Calculated results with some random noise added

Task: estimate the approximate HSE06 result for the first-neighbour pair formed by a single S atom replacing P and the In vacancy in zinc-blende InP (remark: S_P–v_In(+4) can rearrange into a lower defect; the host may rearrange around S_P–v_In(+4); S_P–v_In(+1) can rearrange into a lower defect; S_P–v_In can rearrange into a lower defect; at or just beyond a band edge in HSE06).
Answer: transition level above valence band (+4/+1) -0.21 eV

Q: What does approximate HSE06 give for a nearest-neighbor pair of Ca on the Ga site and As substituting for N in wurtzite GaN in P63mc (remark: As_N–Ca_Ga can rearrange into a lower defect)?
A: The transition level above valence band (+2/+1) is 0.23 eV.